Machine-learning estimates, not calculations

{"formula": "film of orthorhombic NiGe (001) on tetragonal Si3Ge (110) [diamond structure (100)]", "xc": "surrogate r²SCAN+rVV10", "remark": "this method failed a lab check: work of separation", "work of separation [J/m2]": 2.6}
{"formula": "film of hexagonal Sc5Ge3 (10-10) on tetragonal BaO2 (001)", "xc": "surrogate r²SCAN+rVV10", "remark": "this method failed a lab check: work of separation", "work of separation [J/m2]": 5.8}
{"formula": "Be(0001) on Hf-ended SrHfO3(010) (orthorhombic perovskite structure)", "xc": "surrogate r²SCAN+rVV10", "remark": "this method failed a lab check: a work of adhesion's change between two substrates", "work of separation [J/m2]": 1.2}
{"formula": "Pd(111) on Ti-ended Ti5Si3(0001) (Mn5Si3 structure)", "xc": "surrogate r²SCAN+rVV10", "remark": "this method has passed no lab check, and failed one on pairs that react", "work of separation [J/m2]": 4.7}
{"formula": "film of cubic BaO (100) on orthorhombic InS (100)", "xc": "surrogate r²SCAN+rVV10", "work of separation [J/m2]": 0.4}
{"formula": "Pm-3m Cu3Au(100) on Pmc21 AlGaN2(100) [wurtzite (11-20)]", "xc": "surrogate r²SCAN+rVV10", "remark": "this method failed a lab check: work of separation", "work of separation [J/m2]": 2.1}
{"formula": "film of bixbyite Dy2O3 (110) on cubic LiCl (100)", "xc": "surrogate r²SCAN+rVV10", "work of separation [J/m2]": 0.7}
{"formula": "film of cubic VH2 (110) on orthorhombic TiSi (110)", "xc": "surrogate r²SCAN+rVV10", "work of separation [J/m2]": 2.8}
{"formula": "F-43m AlP(110) on P42/mnm ZnF2(101)", "xc": "surrogate r²SCAN+rVV10", "work of separation [J/m2]": 1.5}
{"formula": "film of cubic ZrN (100) on hexagonal Tc (0001)", "xc": "surrogate r²SCAN+rVV10", "work of separation [J/m2]": 3.2}
{"formula": "AgMg (110) on C-terminated W2C (110) (ζ-Fe2N structure)", "xc": "surrogate r²SCAN+rVV10", "remark": "this method has passed no lab check, and failed one on pairs that react", "work of separation [J/m2]": 2.2}
{"formula": "film of cubic PtSn2 (110) on tetragonal MgF2 (110)", "xc": "surrogate r²SCAN+rVV10", "remark": "this method failed a lab check: work of separation", "work of separation [J/m2]": 0.3}
{"formula": "film of trigonal ZrTe2 (0001) on orthorhombic LaYO3 (110)", "xc": "surrogate r²SCAN+rVV10", "remark": "this method failed a lab check: work of separation", "work of separation [J/m2]": 0.4}
{"formula": "Fm-3m Co2MnAl(110) on Fd-3m ZnAl2O4(110)", "xc": "surrogate r²SCAN+rVV10", "remark": "this method failed a lab check: work of separation", "work of separation [J/m2]": 1.7}
{"formula": "film of face-centered cubic Th (111) on ζ-Fe2N-type W2C (101)", "xc": "surrogate r²SCAN+rVV10", "work of separation [J/m2]": 4.1}
{"formula": "film of AlB2-type ThNi2 (0001) on monoclinic CuAl (001)", "xc": "surrogate r²SCAN+rVV10", "work of separation [J/m2]": 4}
{"formula": "P4/mmm TiAl(101) on I-42m Cu2CdSnS4(001)", "xc": "surrogate r²SCAN+rVV10", "remark": "this method failed a lab check: work of separation", "work of separation [J/m2]": 2}
{"formula": "Bi (0001) on K-terminated KMgF3 (001) (cubic perovskite structure)", "xc": "surrogate r²SCAN+rVV10", "remark": "this method failed a lab check: a work of adhesion's change between two substrates", "work of separation [J/m2]": 0.2}
{"formula": "film of rhombohedral Bi (01-12) on tetragonal TaRu (101)", "xc": "surrogate r²SCAN+rVV10", "work of separation [J/m2]": 2.4}
{"formula": "Fm-3m PaN(111) on P4/mmm FePt(101)", "xc": "surrogate r²SCAN+rVV10", "work of separation [J/m2]": 4.8}
{"formula": "film of tetragonal Nb3Si2 (100) on cubic MgPd (110)", "xc": "surrogate r²SCAN+rVV10", "work of separation [J/m2]": 2.7}
{"formula": "film of hexagonal Mg (10-10) on tetragonal BiOI (001)", "xc": "surrogate r²SCAN+rVV10", "remark": "this method failed a lab check: work of separation", "work of separation [J/m2]": 0.3}
{"formula": "film of orthorhombic PtGe (101) on cubic MgAg (100)", "xc": "surrogate r²SCAN+rVV10", "work of separation [J/m2]": 2.6}
{"formula": "film of 3C-Ag (100) on cubic ZnGa2O4 (110)", "xc": "surrogate r²SCAN+rVV10", "remark": "this method failed a lab check: work of separation", "work of separation [J/m2]": 1}
{"formula": "film of hexagonal TiB2 (0001) on cubic PrH2 (110)", "xc": "surrogate r²SCAN+rVV10", "work of separation [J/m2]": 2.8}
{"formula": "Pm-3m ScAl3(110) on P3121 BaZnO2(10-12)", "xc": "surrogate r²SCAN+rVV10", "remark": "this method failed a lab check: work of separation", "work of separation [J/m2]": 2.3}
{"formula": "Al(001) on Bi2O3(010) (bismite structure)", "xc": "surrogate r²SCAN+rVV10", "remark": "this method failed a lab check: a work of adhesion's change between two substrates", "work of separation [J/m2]": 1.1}
{"formula": "C2/m CoGe(100) on R-3m Y2C(10-14)", "xc": "surrogate r²SCAN+rVV10", "work of separation [J/m2]": 3.2}
{"formula": "film of cubic Ag2O (110) on cubic AlP (110)", "xc": "surrogate r²SCAN+rVV10", "work of separation [J/m2]": 2.3}
{"formula": "film of tetragonal MoO2 (001) on cubic YZn (110)", "xc": "surrogate r²SCAN+rVV10", "work of separation [J/m2]": 3.3}
{"formula": "Pm-3m LiTl(100) on P63/mmc MoSe2(0001)", "xc": "surrogate r²SCAN+rVV10", "remark": "this method failed a lab check: work of separation", "work of separation [J/m2]": 0.9}
{"formula": "film of cubic LuPd (100) on cubic K2SnCl6 (110)", "xc": "surrogate r²SCAN+rVV10", "remark": "this method failed a lab check: work of separation", "work of separation [J/m2]": 2.5}